{"formula": "Pb3S2Br2", "sg": "C2/m, monoclinic", "xc": "ML-r²SCAN and r²SCAN+rVV10", "static dielectric constant": 32.3}
{"formula": "BaTiSiO5", "sg": "C2/c, monoclinic", "case": "(110) slab", "xc": "ML-r2SCAN", "ionization potential [eV]": 6.22}